Estimates, from a fitted model

The ML-estimated thermal expansion coefficient of Zr3SnO8 (zirconium tin oxide) at room temperature is 6.8 ×10⁻⁶ K⁻¹.
# ML-estimated coefficient of thermal expansion of Pt0.7Rh0.3 [Fm-3m]: 7.6 10⁻⁶/K
We note that V2NbGd2NaO11 has an ML-estimated linear thermal expansion coefficient of 8 10⁻⁶/K.